Q: What does ML-r2SCAN+rVV10 give for the silver manganese gallium sulfide AgMnGaS3 in Cm, No. 8 (at 300 kelvin)?
A: The κL (isotopically pure) is 1.82 W m-1 K-1.

Q: What does ML-r2SCAN give for LaPt5/Si(111)?
A: The specific interface energy γi is -0.90 J/m².